Estimated by a model fitted to DFT

[ML-HSE06 hybrid DFT] alpha-quartz SiO2 (space group P3_221, #154), pair made of interstitial O and an Al-on-Si substitution (O(i)–Al(Si)) (remark: shallow levels aren't counted): transition level (3−/1−) above E_v = 5.19 eV
[ML-predicted HSE06 hybrid DFT] tetragonal ZrO2, interstitial As diffusion, q = +1: migration barrier = 1.46 eV
[ML-predicted HSE06 hybrid DFT] 4H-SiC, complex formed by a manganese-for-carbon substitution and a magnesium-for-silicon substitution: E_bind (Mg(Si)′′ + Mn(C)^• ⇌ (Mg(Si)–Mn(C))′, energy released on pairing) = 1.99 eV
[estimated HSE06 hybrid DFT] monoclinic HfO2 (space group P21/c), As on Hf's site next to Ba on Hf's site (remark: shallow levels aren't counted): transition level (3−/1−) above E_v = 3.81 eV